ML-r2SCAN+rVV10 predicts that cubic TaIr3(100) on top of tetragonal K2MgH4(001), lattice match 2 (remark: this method failed a lab check) has a work of separation of 1.33 J/m².
ML-r²SCAN gives SnWO4 [Pna21, no. 33] a mean lattice thermal conductivity with one isotope of each element at 300 K by the Boltzmann equation in r2SCAN of 1.74 W/(m K).